## triclinic K12Ti11WS30(010) slab (P1)
ML-r2SCAN+rVV10 results
E_surf: 0.33 J m-2

## Hf3AlN(010) on a trigonal SiO2(10-10) substrate
ML-r2SCAN+rVV10 with HSE06 band edges results
remark: this method failed a lab check
n-type Schottky barrier height: 2.63 eV

## hexagonal SrYScO4 (P-62m)
ML-r²SCAN results
static dielectric constant κ: 19.4

## Ge(100)/CrB interface
ML-r2SCAN with HSE06 band edges results
remark: this method failed a lab check
n-type Schottky barrier height: 0.59 eV

## orthorhombic LiTeOF5 (Cmmm), nitrogen replacing oxygen (N(O)), in the growth regime where the defect forms most readily
ML-r2SCAN with HSE06 band edges results
remark: further charges may be stable
defect formation energy at mid-gap: 3.85 eV

## 1L-MoSi2N4/TiTe2
ML-r2SCAN+rVV10 results
work of adhesion W_adh for rigid separation: 0.28 J m-2

## monoclinic La3Au5O12 (C2/c)
ML-HSE06 results
predicted band gap: 3.06 eV

## rhombohedral Fe4CuSn6Ge6Pd (R3m)
ML-r²SCAN results
plasma energy: 2.91 eV

## triclinic Ta2O2N(01-1) slab (P1)
ML-r²SCAN results
E_surf: 1.75 J m-2

## trigonal Sc2CoAgGe2(10-12) slab (P3m1)
ML-RPBE results
adsorption energy of CO calculated with the RPBE functional: -1.73 eV

## orthorhombic Cu3Zn(001) slab (Pmmn)
ML-r2SCAN+rVV10 results
work function Φ: 4.66 eV

## PbTi0.75Zr0.25O3/Pb0.5Ba0.5TiO3, coherently strained to (001)-oriented GdScO3
an ML model of a dielectric-dependent hybrid + spin-orbit coupling results
remark: this method failed a lab check
valence-band edge of the first layer above that of the second layer: 0.12 eV

## tetragonal Ba3Sn2O5S2(110) slab (P4/mmm)
ML-r2SCAN+rVV10 results
E_surf: 1.00 J m-2

## monolayer SnS on Bi(01-12)
ML-r2SCAN+rVV10 with HSE06 band edges results
remark: this method failed a lab check
n-type Schottky barrier height: 1.01 eV

## double-layer TcTe2
ML-r2SCAN+rVV10 results
remark: this method failed a lab check
energy per unit area required to separate the layers: 0.329 J m-2

## Sn(100) on LiF(110) (rock salt structure)
ML-r2SCAN+rVV10 with HSE06 band edges results
n-type Schottky barrier height: 6.11 eV